ML-r2SCAN with HSE06's shift predicts that amorphous Hf50Zr46Nb4 oxynitride with 50% N (remark: a learned potential made the glass; this method failed a lab check) has a predicted Tauc gap of 3.02 eV.